Approximate values from a learned model for real and hypothetical materials

- Sc3AgC in Pm-3m, #221: ML-DFT (r2SCAN) cohesive energy 4.97 eV/atom
- Rb4Au3Br in P4/mmm, #123: ML-r2SCAN+rVV10 cohesive energy 2.68 eV/atom
- InF3 (indium fluoride) in P2221, #17: ML-DFT (r2SCAN) cohesive energy 4.02 eV/atom
- Sr2RhNi3Sn4 in P-4m2, #115: ML-DFT (r2SCAN) cohesive energy 4.05 eV/atom
- Ru4Ir3Zn in R-3m, #166: ML-DFT (r2SCAN) cohesive energy 6.08 eV/atom
- K3Al6Ga3Ag6Pt2 in P4mm, #99: ML-DFT (r2SCAN) cohesive energy 3.33 eV/atom
- La6CuN2 in P-62m, #189: ML-r2SCAN+rVV10 cohesive energy 5.02 eV/atom
- Tc2Zn2C in R-3m, #166: ML-DFT (r2SCAN) cohesive energy 4.55 eV/atom
- SrRhPtSn2 in I-4m2, #119: ML-DFT (r2SCAN) cohesive energy 4.60 eV/atom
- In5SnAs3Se in P1, #1: ML-r2SCAN+rVV10 cohesive energy 3.19 eV/atom
- B3AlSe4 in I-42m, #121: ML-r2SCAN+rVV10 cohesive energy 4.41 eV/atom
- Ti9V3Zn16SiGe3 in Im-3m: ML-DFT (r2SCAN) cohesive energy 3.30 eV/atom